Estimates for ideal, clean interfaces

Within estimated r²SCAN+rVV10, Ca(001) on ReO3(110) (rhenium trioxide structure) (remark: this method has passed no lab check, and failed one on pairs that react) is found to have a work of separation of 2.7 J/m².